Learned estimates of DFT results:

## SrMg2Zn3 (112) (Cmcm)
ML-r2SCAN results
vacuum work function: 3.28 eV